Estimates from a network trained on simulations for real and hypothetical materials (not first-principles results)

## tetragonal P2 S6 Zr1 (space group P4<sub>2</sub>/m, tetragonal), As<sub>S</sub> center
ML-HSE06 results
remark: further charges may be stable
acceptor ionization energy (0/1-): 1.43 eV

## V<sub>3</sub>Pd on top of Si(100), with Mo segregation
ML-r2SCAN with HSE06 band edges results
remark: this method failed a lab check
Schottky barrier height for electrons: 0.49 eV

## Sc2Tl3Br11Cl2 (space group R-3c)
ML-r2SCAN+rVV10 results
modulus of rigidity: 6.2 GPa

## S<sub>49</sub>Ga<sub>22</sub>Sb<sub>16</sub>Ge<sub>13</sub> glass
ML-HSE06 results
remark: a learned potential made the glass
predicted band gap excluding tail states: 2.06 eV